# ML estimates for materials that may not exist (not simulated directly)

Within ML-r2SCAN, Na$_2$Cd$_4$NiHgO$_8$ [P-1] is found to have a vibrational free energy F$_{vib}$ at T = 600 K of -93 meV atom⁻¹.
Li$_4$ScCu$_3$IrPd$_3$ [Pmn2$_1$] was studied in ML-r2SCAN, where its volume equals 13.4 Å3/atom.
RbNa$_4$Sn$_3$GeP$_{19}$ [C2] was studied in ML-r²SCAN+rVV10, where its predicted lowest direct bandgap equals 1.66 eV.
Within ML-r2SCAN, YSiAg$_3$TeSe$_4$ [P2$_1$] is found to have a highest electromechanical coupling constant K² (thickness mode) of 1.57 %.
Hg4PoS3 [I-42m] was studied in ML-r²SCAN+rVV10, where its density ρ equals 8.17 g/cm^3.
Y$_6$Zr$_3$AlTe$_5$S [Pm] was studied in ML-r²SCAN+rVV10, where its cohesive energy with SOC equals 5.14 eV atom⁻¹.
PdAu$_5$Si$_2$ [Pbam] was studied in ML-r2SCAN, where its L* (CIELAB colour) equals 81.5.
Ca$_4$Se$_3$S [R3m] was studied in ML-r²SCAN+rVV10, where its phonon band center equals 163 1/cm.
Within ML-r²SCAN+rVV10, La$_6$Ge$_2$AsBi$_3$ [C2/m] is found to have a predicted E$_g$^SOC of 0.00 eV.
Within ML-r²SCAN shifted to the HSE06 gap, Ca$_6$CrRu$_2$O$_{12}$ [C2/m] is found to have a birefringence value (Δn) at λ = 589 nm of 1.02.
Within ML-r2SCAN, Mg$_2$Ag$_3$Al [P-3m1] is found to have a single-crystal elastic constant C44 of 29.5 GPa.
CuZn2SbSe4 [I-42m] was studied in ML-r²SCAN+rVV10, where its predicted E$_g$^SOC equals 0.40 eV.
Within ML-r2SCAN, TbPSe$_4$(101) surface [I4$_1$/acd] is found to have a scalar surface stress ½ Tr f (positive if tensile) of 0.18 N/m.
Within ML-r2SCAN, W3IrC2 [P-6m2] is found to have a density ρ of 17.8 g/cm^3.
Within ML-r2SCAN, Ag$_2$IrGa$_3$ [P4/mmm] is found to have an optical reflectivity R at 650 nm of 66.2 %.
Cd$_4$Ga$_5$Sn [P4/nmm] was studied in ML-r2SCAN, where its plasmonic quality factor −ε$_1$/ε$_2$ at 633 nm equals 1.61.
Within ML-r²SCAN+U+rVV10 shifted to the HSE06 gap, Mn8SiGe3O24 [P31] is found to have a direct optical absorption onset E$_{onset}$ at 1 μm⁻¹ of 3.17 eV.
ScV$_6$Te$_8$ [R-3] was studied in ML-r2SCAN, where its Im ε$_{inter}$ at ħω = 3 eV equals 13.3.
Ta$_3$O$_4$ [Fd-3m] was studied in ML-r2SCAN, where its shear wave velocity equals 3.06 km/s.
Zr3SiO8 [I-42m] (at 300 K) was studied in ML-r2SCAN, where its 90% quantile of the κ$_L$-weighted phonon frequency distribution equals 327 1/cm.
Zn$_2$SeS [P-4m2] was studied in ML-r²SCAN shifted to the HSE06 gap, where its RI at 589 nm equals 2.51.
Ca$_2$YTaO$_6$ [C2/c] was studied in ML-r²SCAN shifted to the HSE06 gap, where its birefringence value (Δn) at λ = 589 nm equals 0.033.
Within ML-r2SCAN, BaFe10Ga2 [Fmmm] is found to have a volume-normalized absorption cross section of a small nanosphere in water (700–1350 nm) of 4.90 μm²/μm³.
Within ML-r2SCAN, MgPd$_{11}$P$_2$ [P4/mmm] is found to have a bandwidth of hyperbolic dispersion of 0.000 eV.
Within ML-r²SCAN+SOC, BiCdTe$_2$Br [Pnma] is found to have an energy separation of the spin-split conduction bands of 0.0 meV.
Sc2NiZn3 [Pmm2] was studied in ML-r2SCAN, where its first (lowest) plasmon energy equals 13.5 eV.
Within ML-r²SCAN with HSE06 band edges, a $\mathrm{H_{i}}$ center in AgPSe$_2$ [I-42d] (growth conditions most conducive to defect formation) (remark: further charges may be stable) is found to have a formation energy at the VBM for charge state +1 of 0.66 eV.
Within ML-r²SCAN+U shifted to the HSE06 gap, Cu$_2$Be$_5$SiO$_8$ [Pna2$_1$] is found to have a predicted absorption onset relative to the band gap of 0.507 eV.
Na4BaBr6 [Cmcm] was studied in ML-r²SCAN+rVV10 shifted to the HSE06 gap, where its refractive index at 589 nm for light polarized along c equals 1.77.
a-Sb–Se–S (7 at.% Sb, 59 at.% Se and 34 at.% S) was studied in ML-r²SCAN+rVV10 (remark: a learned potential made the glass), where its bond length averaged over all bonds equals 2.324 Å.
RbNdSe$_2$ [R-3m] (300 K) was studied in ML-r²SCAN+rVV10, where its heat-carrier mean free path (median) equals 17.5 nm.